These calculated values have been blurred a little, so none is exact.

The predicted (+1/-1) charge transition level below the CBM for a Cl–Na defect pair (Cl_O–Na_Cu) in Cu₂O (Pn-3m, #224) (remark: Cl_O–Na_Cu(-1) has rearranged away from the named sites), using approximate HSE06, is 1.1 eV.
Estimated (+1/0) charge transition level above the VBM for a Lu–W defect pair (Lu_Hf–W_Hf) in m-HfO₂ (approximate HSE06): 3.56 eV.
When a N–Si defect pair (N_O–Si_Zr) in monoclinic ZrO₂ (P2₁/c, #14) is treated with approximate HSE06, the metastable (+2/+1) charge transition level below the CBM is about 2.18 eV.
Here the E_bind ((Ga_Al–Zn_Al)[-1] from Ga_Al[0] + Zn_Al[-1], > 0 is attractive) for Ga on Al's site next to Zn on Al's site in wurtzite AlN (P63mc) is given by approximate HSE06 as about -0.48 eV.
In the approximate r²SCAN description of Y-vacancy-assisted migration of Y-site Si in rhombohedral YOF (-2 charge state), the three-dimensional diffusion barrier (upper limit) is 5.1 eV.
The approximate r²SCAN energy barrier for three-dimensional migration for K interstitial migration in AlAs (+1 charge state) is 1.50 eV.
Within the approximate r²SCAN approximation, the energy of the highest saddle point for an impurity jump for P-vacancy-assisted migration of P-site Se in GaP (-2 charge state) takes the value 2.62 eV.
The value we adopt for the approximate HSE06 E_bind ((La_Zr–W_Hf)[-3] from La_Zr[-1] + W_Hf[-2], > 0 is attractive) of a La–W defect pair (La_Zr–W_Hf) in HfZrO₄ (Pc, #7, an ordered alloy) is about 0.28 eV.
The predicted energy change on moving the impurity from bulk germanium to the interface for P_Ge or P_Si at the Si₀.₅Ge₀.₅/Ge(001) heterointerface (1.55×10¹⁴ per cm²) (remark: the alloy is an ordered stand-in), using approximate r²SCAN, is -0.15 eV.
Method: approximate r²SCAN; property: interfacial segregation energy relative to bulk GaAs; structure: N in place of As or P at the interface of In0.5Ga0.5P on GaAs(001) (1.56×10¹⁴ per cm²); value: -0.2 eV.
This section concerns an Al–F defect pair (Al_Si–F_O) in zircon-type ZrSiO₄, whose E_bind (neutral pair from neutral constituents, > 0 is attractive) in approximate HSE06 is 6.22 eV.
Approximate HSE06 | N on O's site next to N on O's site in rutile SnO2 (P42/mnm) | E_bind ((N_O–N_O)[-1] from N_O[-1] + N_O[0], > 0 is attractive) | -0.17 eV
The value we adopt for the approximate r²SCAN energy barrier for three-dimensional migration of Au interstitial migration in Ge (+1 charge state) is about 0.1 eV.
The band offset CBM(WS₂) − CBM(In₂Se₃-tet) that approximate r2SCAN+rVV10 with HSE06 band edges assigns to the WS₂/In2Se3-tet vdW heterojunction is -0.60 eV.
As for Se dissolved in Mo at 750 K, the lowest site segregation energy ΔE_seg with approximate r²SCAN comes out at -2.02 eV.
